Estimates, from a fitted model

Columns: ML-estimated electron affinity [electronvolts]; ML-estimated Debye temperature [K]; ML-estimated formation energy [eV/atom]; ML-estimated melting temperature [K]; ML-estimated bulk modulus K [gigapascals]
Al9As15Ba9Cd3P2 is 2.6 250 -0.94 1586 47.8
zinc tin nitride (Zn1.49Sn0.51N2) is 4.3 460 -0.12 1575 146
H6Ge0.6CSn0.4NCl3 is 3.4 220 -0.53 407 11.6
Xe0.99Lu0.01 is 0.53 64 -0.62 165 3.66
copper indium scandium selenide (CuIn0.96Sc0.04Se2) is 4.5 220 -0.55 1221 56
LaRu2AsO8 is 4.5 370 -1.90 1517 121
K0.8Na0.2F is -0.55 350 -2.95 1061 34.4
silver copper telluride (Ag1.71Cu0.09Te) is 4.0 150 -0.12 1025 52
cadmium molybdenum phosphide (CdMoP2) is 4.0 350 -0.38 1435 114
aluminum indium telluride (Al0.5In0.5Te0.99) (I4/mcm) is 4.5 180 -0.48 1081 25.0
K4Na5Cl9 is 0.74 270 -2.20 955 21.6
F (Fm-3m) is 4.5 160 -0.16 80.7 4.10
holmium indium sulfide (Ho0.25In1.835S3) (Fd-3m) is 4.7 250 -0.91 1372 72
B0.25P0.75 is 4.5 530 -0.26 1193 84
rubidium tin trichloride is 2.7 160 -1.59 546 16.8
HgH4C2IN5 is 3.4 170 0.09 517 15.0
intermetallic Rb0.01Cs0.99Au is 1.5 110 -0.33 836 14.8
MgN2O6 is 3.2 350 -0.97 647 28.0
DyBr4Cl is 4.1 120 -1.56 590 12.5
Ba4Se9TeTi3 is 3.6 210 -1.73 1427 44.6
CaS0.2Te0.8 is 2.8 260 -1.99 2108 44.7
TeP2H5CI3 is 3.8 140 -0.09 506 10.0
CsKAgCl3 is 1.6 160 -1.74 693 19.1
Rb2TlAs3Se6 is 3.1 150 -0.53 701 18.0